{"compound": "RbRu", "space_group": "#221", "method": "ML-DFT (r2SCAN)", "hole polaron binding [meV]": 34}